* SrCuIrOSe2 [P21/m, No. 11], (100) facet: ML-DFT-r2SCAN energy of filled surface states above the top of the valence band 0.17 eV
* RbCe2Tl3Cl10 [Pm], (112) surface: ML-r2SCAN+rVV10 energy of filled surface states above the top of the valence band 0.22 eV
* Be6Y2W3O18 [R-3m, No. 166], (01-12) facet: ML-DFT-r2SCAN energy of filled surface states above the top of the valence band 0.44 eV
* calcium pyrosulfate [P-1, No. 2], (101) facet: ML-DFT-r2SCAN energy of filled surface states above the top of the valence band 0.6 eV
* K2CeMnO4 [P2/m, No. 10], (20-3) facet: ML-r2SCAN+U+rVV10 energy of filled surface states above the top of the valence band 0.19 eV
* Sr2RaO2F2 [I4/mmm], (101) surface: ML-DFT-r2SCAN energy of filled surface states above the top of the valence band 0.15 eV
* CaCo3O6 [C2/m, No. 12], (010) facet: ML-r2SCAN+U energy of filled surface states above the top of the valence band 0.43 eV
* Sr4Te5Hf4O22 [C2/m, No. 12], (20-1) facet: ML-DFT-r2SCAN energy of filled surface states above the top of the valence band 0.27 eV